ML-r²SCAN predicts that CsCaFe4Co5As6 (space group P-1) has a compression modulus of 60 GPa.

ML-r²SCAN gives Ge4Ni3Pt (space group P4/mmm) a compression modulus of 156 GPa.

ML-PBEsol gives Hf2Na2O9Ti2 (space group P-3) a compression modulus of 86 GPa.

ML-r²SCAN predicts that La2Mn3Pt5Si3 (space group F-43m) has a compression modulus of 129 GPa.

ML-r²SCAN predicts that Y6RhO3S2 (space group C2/m) has a compression modulus of 107 GPa.

ML-r²SCAN gives Hg3Mn2S13Zn8 (space group F-43m) a compression modulus of 71 GPa.

ML-r²SCAN gives VPdGa2 (space group P63/mmc) a compression modulus of 128 GPa.

ML-r²SCAN gives La3Mg2Ni4 (space group C2/m) a compression modulus of 59 GPa.

ML-r²SCAN gives Ba3NdO9V2 (space group P4/m) a compression modulus of 126 GPa.

ML-r²SCAN gives N2Zr3 (space group R-3m) a compression modulus of 198 GPa.

ML-r²SCAN predicts that Ac3Ge3Zn (space group Imm2) has a compression modulus of 60 GPa.

ML-r²SCAN gives BiCa2Pd2 (space group P4/mbm) a compression modulus of 63 GPa.

ML-r2SCAN+U predicts that CoLi2O6Si2 (space group Fdd2) has a compression modulus of 78 GPa.

ML-r²SCAN predicts that SrGaTaO5 (space group C2/c) has a compression modulus of 119 GPa.

ML-r²SCAN predicts that LaP2Y (space group P4/mmm) has a compression modulus of 83 GPa.

ML-r²SCAN predicts that CuNi9Si2 (space group P4/mmm) has a compression modulus of 226 GPa.